1. ordered HgSe0.2S0.8 in P3m1, No. 156: ML-r2SCAN+rVV10 (remark: without LO-TO splitting) ω_max(Γ) 285 cm⁻¹
2. intermetallic Mg2Pd3In in Cmmm, No. 65: ML-r²SCAN formation enthalpy -0.68 eV per atom
3. MgIr6P4 in P-6m2: ML-r²SCAN bulk modulus B 250 GPa
4. amorphous Lu55Ta45 oxide: ML-r2SCAN+rVV10 (remark: a learned potential made the glass) elastic modulus (E) 110 GPa
5. ordered HfGe0.4Si0.6O4 in P21, No. 4: ML-r²SCAN modulus of rigidity 90 GPa
6. Co2B on AlP(001): ML-r2SCAN with HSE06 band edges (remark: this method failed a lab check) φ_Bn 0.74 eV
7. Mo11H20Cl3NO3 in P21: ML-r2SCAN+rVV10 m_e* 7.8 m₀
8. film of Pt3Sn (111) on LiCl (001): ML-r2SCAN+rVV10 with HSE06 band edges φ_Bn 4.60 eV
9. ScTlGaIBr2 in P-1: ML-HSE predicted VBM–CBM gap 1.50 eV
10. La3TlGa4Co2B6Ru in Cmmm: ML-r2SCAN+rVV10 formation enthalpy -0.51 eV per atom
11. As1 Ru1 Te1 in P21/c, No. 14: ML-r²SCAN m_e* 1.29 m₀
12. K2Li3GaO4 (potassium lithium gallium oxide) in Ibam, No. 72, (010) surface, from the bulk band edges: ML-r²SCAN valence band maximum below the vacuum level 3.40 eV
13. Hf2ZrCo4Si4 in Immm: ML-r²SCAN modulus of rigidity 125 GPa
14. Tl3WF7 (thallium tungsten fluoride) in R3m, No. 160: ML-r2SCAN+U predicted VBM–CBM gap 2.16 eV
15. monolayer WSi2N4 on Mo(110): ML-r2SCAN+rVV10 unrelaxed work of adhesion 0.88 J m-2
16. In0.75Al0.25As/Al0.5625Ga0.4375Sb on InAs0.9375P0.0625(001): ML-HSE06 with spin–orbit coupling (remark: this method failed a lab check) conduction band offset of the second layer with respect to the first layer 1.02 eV
17. In0.75Al0.25As0.8125P0.1875/ZnxCd1−xTe (x = 0.8125) heterostructure (substrate: Hg0.6875Cd0.3125Se(001)): ML-HSE06 with spin–orbit coupling (remark: this method failed a lab check) conduction band offset of the second layer with respect to the first layer 1.03 eV
18. Ge1 Ru1 Te1 (110) surface in Pmn21, No. 31: ML-r2SCAN+rVV10 valence band maximum below the vacuum level 4.86 eV
19. film of CuPd (110) on N-terminated tungsten carbide-type TaN (10−12): ML-r2SCAN+rVV10 (remark: this method failed a lab check) ideal work of separation (W_sep) 2.15 J m-2
20. Si1−xGex (x = 0.625)/Ge heterostructure (substrate: InP(001)): ML-HSE06 with spin–orbit coupling (remark: this method failed a lab check) valence band offset of the first layer with respect to the second layer -0.20 eV
21. Ag1 O5 Pb1 Sb1 in C2/c, No. 15, silver-on-antimony antisite (Ag(Sb)): ML-r2SCAN with HSE06 band edges (remark: further charges may be stable) (-/0) charge transition level above the VBM 0.66 eV
22. Al1 As1 Be1 Te1 in R3m, No. 160: ML-r2SCANh (remark: without LO-TO splitting) ω_max(Γ) 498 cm⁻¹
23. P63mc CdSe(11-20) on Fm-3m Cs2ZrCl6(100), fit 2: ML-r2SCAN+rVV10 with HSE06 band edges valence band offset of the film with respect to the substrate 1.45 eV
24. amorphous Zn65Sn26Ga9 oxide: ML-r2SCAN+rVV10 (remark: a learned potential made the glass) elastic modulus (E) 107 GPa